# Machine-learning estimates for possibly hypothetical materials

Formula & Space group & Theory & Estimated energy band gap [eV] \\
\hline
BaPtCu2 & R3m & ML-r²SCAN & 0.00 \\